Ir4AsSi in P4/mmm
functional: ML-r²SCAN
absorption of a small sphere in water (400 to 700 nm): 22 μm²/μm³

Pt7Ge2Si2 in Cmmm
functional: ML-r²SCAN
absorption of a small sphere in water (400 to 700 nm): 14 μm²/μm³

BaPd in Cmcm
functional: ML-r²SCAN
absorption of a small sphere in water (400 to 700 nm): 18 μm²/μm³

Nd6P3TeSe2 in C2/m
functional: ML-r²SCAN
absorption of a small sphere in water (400 to 700 nm): 8.4 μm²/μm³

Co4Ga4Sn in C2/m
functional: ML-r²SCAN
absorption of a small sphere in water (400 to 700 nm): 14 μm²/μm³

Tm2CdIn5 in P4/mmm
functional: ML-r²SCAN
absorption of a small sphere in water (400 to 700 nm): 12 μm²/μm³

CaScZrPt2 in I-4m2
functional: ML-r²SCAN
absorption of a small sphere in water (400 to 700 nm): 19 μm²/μm³

Ca3Ni8Cu in R3m
functional: ML-r²SCAN
absorption of a small sphere in water (400 to 700 nm): 21 μm²/μm³

La4SnTe3 in Cmmm
functional: ML-r2SCAN+rVV10
absorption of a small sphere in water (400 to 700 nm): 16 μm²/μm³

HfSnMoTe6 in P3
functional: ML-r²SCAN
absorption of a small sphere in water (400 to 700 nm): 11 μm²/μm³

Ti3Co5B4 in Pm
functional: ML-r²SCAN
absorption of a small sphere in water (400 to 700 nm): 10 μm²/μm³

LiCu in P-6m2
functional: ML-r²SCAN
absorption of a small sphere in water (400 to 700 nm): 30 μm²/μm³

CaZr2Au2Sn2 in C2
functional: ML-r²SCAN
absorption of a small sphere in water (400 to 700 nm): 13 μm²/μm³

BaAu3Cd2 in Cmcm
functional: ML-r²SCAN
absorption of a small sphere in water (400 to 700 nm): 24 μm²/μm³

Ta4MgC2As in P-6m2
functional: ML-r²SCAN
absorption of a small sphere in water (400 to 700 nm): 14 μm²/μm³

Y3CP2 in I4/mmm
functional: ML-r²SCAN
absorption of a small sphere in water (400 to 700 nm): 17 μm²/μm³